formula; symmetry; system; method; remark; result
SrMgGa4; P6/mmm; (10-11) surface; ML-r²SCAN; -; surface energy σ 0.73 J/m2
V8Zn2C3N3; P-3m1; -; ML-r²SCAN; -; Drude plasma energy ħΩ_p 2.01 eV
amorphous Sn44As27Si19Ti10 oxide; -; -; ML-r²SCAN+rVV10; a learned potential made the glass; energy of formation from the elements -2.03 eV per atom
Ca2Ag3Al5; P-4m2; -; ML-r²SCAN; -; Drude plasma energy ħΩ_p 5.30 eV
amorphous Sr0.5Ta0.5O1.5N0.17/GaN; -; -; ML-r²SCAN with hybrid band edges; "a learned potential made the glass; this method failed a lab check"; conduction-band offset ΔEc (barrier for electrons) 1.76 eV
IrTe2/Bi2Te3 monolayer; -; -; ML-r²SCAN+rVV10; -; unrelaxed separation energy per unit area 0.31 J/m2
Ag2Ir; Cmcm; (131) surface; ML-BEEF-vdW, on RPBE's structures; -; N adsorption energy (BEEF-vdW) 0.39 eV
ScH2/Cd2SeTe(110) interface; -; -; ML-r²SCAN; -; interfacial energy -0.07 J/m2
La3NiGaSe7; P63; -; ML-r²SCAN and HSE06; -; low-frequency dielectric constant 16.9
CsYZnTe3; P2221; -; ML-r²SCAN and r²SCAN+rVV10; -; low-frequency dielectric constant 11.4
body-centered cubic tungsten; -; dilute Y solute; ML-r²SCAN; -; solution energy E_sol (elemental solute reference) 2.49 eV
K/β-Ga2O3(100) interface; -; -; ML-r²SCAN; -; interfacial energy -1.24 J/m2
CsFeO2; Pbca; neutral vacant Fe site, Fe-rich; ML-r²SCAN; -; formation energy E_f 6.47 eV
NaIn3Se3; Pnnm; -; ML-r²SCAN+rVV10; -; modulus of elasticity in shear 16.9 GPa
Pt(111) on a SrWO4(101) substrate; -; -; ML-r²SCAN+rVV10; this method failed a lab check; W_sep 0.68 J/m2
CsKSe2Cl2O4; Pna21; neutral Se vacancy, Se-rich; ML-r²SCAN; -; formation energy E_f 2.21 eV
NbRh on In2AsP(001); -; -; ML-r²SCAN; -; interfacial energy 0.26 J/m2
AcRh2; Fd-3m; -; ML-r²SCAN; -; predicted bandgap energy 0.00 eV
a-AlO0.83N0.45; -; -; ML-r²SCAN+rVV10; a learned potential made the glass; energy of formation from the elements -2.50 eV per atom
YIr/InAs(001) interface; -; -; ML-r²SCAN with HSE06 band edges; this method failed a lab check; barrier height ΦBn -0.65 eV
amorphous Si42Ge35W12In11 oxide; -; -; ML-r²SCAN+rVV10; a learned potential made the glass; energy of formation from the elements -2.29 eV per atom
AgIn2AsS2; I-4m2; at 300 K; ML-r²SCAN; -; phonon thermal conductivity of the isotopically pure crystal 1.42 W m-1 K-1
NdRhSe3; P21/m; (111) surface; ML-r²SCAN; -; surface energy σ 0.65 J/m2
Ni2Pd2Pt; P3m1; -; ML-r²SCAN; -; predicted bandgap energy 0.00 eV